Estimates, from a fitted model

# ML-estimated static dielectric constant; ML-estimated bulk modulus [GPa]; ML-estimated mean atomic volume [Å³]; ML-estimated forbidden gap [eV]; ML-estimated thermal conductivity κ [W m⁻¹ K⁻¹]
Ba$_{3}$LaNb$_{0.9}$Ta$_{2.1}$O$_{12}$ = 38.0 106 14.8 4.05 1.17
Ca$_{3}$La$_{2}$TeO$_{9}$ = 18.7 127 14.2 4.19 1.89
KTa$_{0.999}$Mn$_{0.001}$O$_{3}$ = 523 190 12.7 3.48 12.9
Ca$_{0.51}$Ba$_{0.49}$MnSe$_{3}$ = 15.1 41.1 25 1.05 0.82
AgTa$_{0.26}$Nb$_{0.74}$O$_{3}$ = 262 151 12.2 2.78 1.33
Na$_{10}$As$_{3}$Br = 10.9 24.2 26 1.27 1.29
W$_{0.85}$Mo$_{0.15}$O$_{2}$ = 19.2 258 11.0 1.01 12.2
Eu$_{2}$MnMgO$_{6}$ = 18.9 164 11.2 1.95 4.13
Ba$_{3}$GdY$_{2}$NbTe$_{10}$ = 19.6 38.6 34 0.64 0.61
EuZn$_{4}$Ge$_{2}$CO$_{11}$ = 10.0 106 12.7 3.90 2.57
Ba$_{2}$Mg$_{0.89}$Zn$_{0.11}$MoO$_{6}$ = 20.6 130 13.2 2.75 3.57
C2 Bi(PrO$_{2}$)$_{3}$ = 26.0 101 16.4 3.04 1.23
La$_{2}$SiTeO$_{4}$ = 16.4 101 16.8 2.83 3.01
Rb$_{4}$Hf$_{2}$Te$_{3}$O$_{15}$ = 12.9 99 15.2 3.68 2.02
NdH9CSe2NO10 = 6.7 29.8 10.7 4.64 0.91
Cs$_{2}$ZnO$_{2}$ = 11.0 35.8 23 3.82 1.05